Surrogate-model predictions

- Co2Si (101)/CaAgP (10-10) interface: ML-predicted r2SCAN+rVV10 (remark: this method failed a lab check: work of separation) work of separation 3.1 J/m²
- TiAl (110)/ScRh3 (100) interface: ML-predicted r2SCAN+rVV10 work of separation 6.5 J/m²
- cubic GeTe (100)/PbBrF (001) interface: ML-predicted r2SCAN+rVV10 work of separation 0.4 J/m²
- bcc W (110)/hexagonal MoTe2 (0001) interface: ML-predicted r2SCAN+rVV10 (remark: this method failed a lab check: work of separation) work of separation 1.4 J/m²
- P-3m1 SiTe2(0001) on I4/mmm WSi2(110): ML-predicted r2SCAN+rVV10 work of separation 1.5 J/m²
- tetragonal YSi2 (103)/Al (110) interface: ML-predicted r2SCAN+rVV10 work of separation 1.5 J/m²
- BaMgF4 (010)/BaTe3 (100) interface: ML-predicted r2SCAN+rVV10 work of separation 0.2 J/m²
- Fm-3m TaC(100) on P21/m HfTe3(001): ML-predicted r2SCAN+rVV10 work of separation 0.9 J/m²
- NiSb (10-11)/YH2 (111) interface: ML-predicted r2SCAN+rVV10 work of separation 2 J/m²
- V3B4 (110)/Tm (10-11) interface: ML-predicted r2SCAN+rVV10 work of separation 3.8 J/m²
- TbMg (110)/CoAl (110) interface: ML-predicted r2SCAN+rVV10 work of separation 2.7 J/m²
- Ni3C (01-12)/YCu5 (0001) interface: ML-predicted r2SCAN+rVV10 work of separation 4.3 J/m²